Estimates for ideal, clean interfaces

tetragonal NbP (101)/orthorhombic SrGa2Te4 (010) interface
functional: surrogate r²SCAN+rVV10
remark: this method failed a lab check: work of separation
work of separation W_sep: 0.89 J m⁻²

TiSi2 (010) (Fddd)/hexagonal Sr (10-10) interface
functional: surrogate r²SCAN+rVV10
work of separation W_sep: 1.88 J m⁻²

I4/mcm Hf2Si(001) on Im-3m Nb(110)
functional: surrogate r²SCAN+rVV10
work of separation W_sep: 3.92 J m⁻²

Fm-3m Rh2P(111) on I4/m Ti5Se4(110)
functional: surrogate r²SCAN+rVV10
work of separation W_sep: 1.76 J m⁻²